Estimates, from a fitted model

For each compound: ML-estimated smallest direct gap [eV]; ML-estimated bulk modulus [gigapascals]; ML-estimated static dielectric constant; ML-estimated bandgap [electron-volts]
FeCuW2O8: 1.23 147 19.6 1.5
GaP0.9Bi0.1: 1.70 83 13.0 1.6
Ba0.18Sr0.82TiO3: 3.72 158 500 3.3
Fe2Cu0.85Zn0.15O4: 1.64 172 17.5 1.6
tetragonal SrMn4O4 (I4/mcm, #140): 1.69 102 17.2 1.9
Zr0.2Hf0.8Se2: 1.59 36.1 37.3 1.0
BiSeCl (bismuth selenochloride): 1.74 30.0 37.4 1.5
InTe0.297Se0.693: 1.21 31.3 11.5 1.1
GeTe0.64Se0.36: 0.36 39.1 80 0.61
Al0.9Ga1.1O3: 6.44 218 11.4 6.0
SmEuGa3CuSe6: 1.71 49.0 14.7 1.6
NiSi3P3: 1.30 103 18.8 1.1
Ag4TiSe4: 1.54 40.4 10.7 1.3
AgFe2Cl7: 2.08 23.3 7.6 2.1
Ba2CoB3P5: 1.10 64 14.9 1.1
CsV4O10: 2.36 54 16.4 1.9
Tb11DyTa3H3O27: 4.92 147 18.7 4.3
Mn0.06Ga0.94N: 2.93 195 10.6 2.9
SrSiOSe2: 4.11 34.8 9.0 3.9
CaLa2Si3PtO11: 3.53 130 10.9 3.1
B6N: 2.32 218 7.3 2.5
BaTi0.1Zr0.9O3: 4.26 151 61 4.1
SmTmN2: 1.45 170 50.1 1.6
SnNCl (R-3m): 3.50 40.3 10.6 2.5
Rb3Ru2Cl9: 1.37 16.6 6.7 1.7
Cd3Ag2Sn2S8: 2.07 49.8 10.2 1.9
Te2.7Se6.3H8: 2.35 13.1 10.8 2.2
Al1.02In1.96Ga0.9792Ru0.0408P4: 2.25 78 11.7 2.2
SrS3 (strontium trisulfide): 2.52 41.6 11.3 2.5
CsMg2OS6: 3.66 23.9 7.2 3.2
Ni2Ti3O8: 3.13 179 19.5 2.5
Er2Ti2In3Ag3O13: 3.25 138 26.0 2.7